Output of a DFT surrogate for real and hypothetical materials (not first-principles results).

Formula; Symmetry; Method; Bulk modulus [GPa]
LaPdSn3; Cmmm, orthorhombic; ML-r²SCAN; 75
CuSnO3; P21/c; ML-r²SCAN; 172
Y5Mg3Al3Ni32; Cmcm; ML-r²SCAN; 155
NH4SnI3; Pnma, orthorhombic; ML-r2SCAN+rVV10; 14.6
La2Ge2B2IrW6; R-3m, rhombohedral; ML-r²SCAN; 188
FeGe23O48; C2; ML-r²SCAN; 39.4
Ti4TaCo; P4/mmm, tetragonal; ML-r²SCAN; 134
Ti4Au2InN2; P63/mmc, hexagonal; ML-r²SCAN; 163
Zr3TiAs5; Cm; ML-r²SCAN; 111
YFeGeH; P4/nmm, tetragonal; ML-r²SCAN; 93
LiB6O9Br; P42/mmc, tetragonal; ML-r²SCAN; 61
Ba3Zn2Bi2Sb2; C2/m, monoclinic; ML-r2SCAN+rVV10; 35.4
Ca2AgSb3; R-3m, rhombohedral; ML-r²SCAN; 45.8
Ba3Y2Si3O12; P-1, triclinic; ML-r²SCAN; 98
K12Al3In9Si7P26; Cmcm, orthorhombic; ML-r2SCAN+rVV10; 46.0
AuSn2Bi; Cmcm; ML-r2SCAN+rVV10; 65
ErRh2GaSi; I4mm, tetragonal; ML-r²SCAN; 153
Mg5Au4Sn; P4/mmm, tetragonal; ML-r²SCAN; 76
Sr20Ag33; Immm, orthorhombic; ML-r2SCAN+rVV10; 39.6
Eu3Ga4Fe2Ge8Rh3; C2/m, monoclinic; ML-r²SCAN; 94
Zr5In4Co4N2; P2/c, monoclinic; ML-r²SCAN; 128
LaAuOS; Cmme; ML-r²SCAN; 85
Pb3Hf2S7; Pnma, orthorhombic; ML-r2SCAN+rVV10; 48.9
Ra7Ba25O32; P-6m2, hexagonal; ML-r2SCAN+D4; 69
ScCoNi3As4; P21/m, monoclinic; ML-r2SCAN+rVV10; 142
Ca2ScFeO6; C2/m, monoclinic; ML-r2SCAN+U; 166
Lu3Mg6In6N8; P-3m1; ML-r²SCAN; 88
KLiAl2BiTe6; P1, triclinic; ML-r2SCAN+rVV10; 18.9
C16H16CoN2O4; P-1, triclinic; ML-r2SCAN+rVV10; 18.7
CaNb2GeAs; I4mm, tetragonal; ML-r²SCAN; 104
CaInAs12ON21; P21/m, monoclinic; ML-r2SCAN+rVV10; 112
Gd2HfO5; C2/c, monoclinic; ML-r²SCAN; 141